1. Sc12Al4Fe3Cu11 (P1, #1), (10-2) surface plane: ML-r2SCAN surface energy 1.58 J/m2
2. Ni2WO3F4 (Cc), (100) surface: ML-r2SCAN+rVV10 surface energy 0.75 J/m2
3. C18H20O4 (P-1, #2), (1-20) surface plane: ML-r2SCAN+rVV10 surface energy 0.13 J/m2
4. SrNiGe (C2/m), (10-1) surface: ML-r2SCAN surface energy 0.78 J/m2
5. Ag16Ge7RuO24 (P1, #1), (011) surface plane: ML-r2SCAN surface energy 0.64 J/m2
6. KAl6O2N5 (P-4m2, #115), (001) surface plane: ML-r2SCAN surface energy 0.64 J/m2
7. La3Ge (Pmmn, #59), (011) surface plane: ML-PBEsol surface energy 0.85 J/m2
8. Na4NiP2 (R-3m, #166), (10-11) surface plane: ML-r2SCAN+rVV10 surface energy 0.40 J/m2
9. Na2TiO3 (Cmcm, #63), (001) surface plane: ML-r2SCAN surface energy 0.72 J/m2
10. SrMgF4 (Cmc2_1, #36), (130) surface plane: ML-r2SCAN+rVV10 surface energy 0.78 J/m2
11. Sr4Cd2Sb2Se3 (P-3m1, #164), (10-10) surface plane: ML-r2SCAN+rVV10 surface energy 0.77 J/m2
12. CuMg14ZnO16 (Cmmm), (111) surface: ML-r2SCAN surface energy 1.29 J/m2
13. Tb5Ni2Sb22Mo14P14 (I4/mmm, #139), (100) surface plane: ML-r2SCAN+rVV10 surface energy 1.27 J/m2
14. ScHf3C2Se2 (P3m1, #156), (10-10) surface plane: ML-r2SCAN surface energy 1.55 J/m2
15. Sr2LaSbO6 (P-1, #2), (1-10) surface plane: ML-r2SCAN surface energy 1.05 J/m2
16. Mg5Ni2GeBAu6 (R-3m), (10-14) surface: ML-r2SCAN surface energy 0.95 J/m2
17. K3VSe4 (P212121), (211) surface: ML-r2SCAN surface energy 0.23 J/m2
18. Li2CeCl6 (P4_2/mnm, #136), (100) surface plane: ML-r2SCAN surface energy 0.15 J/m2
19. TmIr4Ag (F-43m), (111) surface: ML-r2SCAN surface energy 2.09 J/m2
20. ordered Ba0.75Sr0.25Ag2GeS4 (C2/m, #12), (023) surface plane: ML-r2SCAN+rVV10 surface energy 0.59 J/m2
21. BaMg8Cd7O16 (P-1, #2), (10-1) surface plane: ML-r2SCAN surface energy 0.72 J/m2
22. Hf3PN (Cmcm, #63), (130) surface plane: ML-r2SCAN+rVV10 surface energy 1.86 J/m2
23. Cs3PdH5 (P4/mbm, #127), (310) surface plane: ML-r2SCAN+rVV10 surface energy 0.32 J/m2
24. ZrRe2Rh (P4/mmm, #123), (001) surface plane: ML-r2SCAN surface energy 2.53 J/m2
25. Sr2CuAsN (P2_1/m, #11), (001) surface plane: ML-r2SCAN surface energy 0.65 J/m2
26. La2HfO4 (P-62m, #189), (0001) surface plane: ML-r2SCAN surface energy 1.01 J/m2
27. HfRuSn (P-62m, #189), (21-31) surface plane: ML-r2SCAN surface energy 1.62 J/m2
28. Li2AcPuO6 (R-3, #148), (11-20) surface plane: ML-r2SCAN surface energy 0.73 J/m2
29. FrHBr2 (C2/c, #15), (20-1) surface plane: ML-r2SCAN+rVV10 surface energy 0.17 J/m2
30. Cd2AgSn (P4/mmm, #123), (102) surface plane: ML-r2SCAN surface energy 0.40 J/m2
31. Ti3Pd4Al2 (C2/m), (11-1) surface: ML-r2SCAN surface energy 1.82 J/m2
32. BeTa2Co2 (P4/mbm, #127), (100) surface plane: ML-r2SCAN surface energy 2.71 J/m2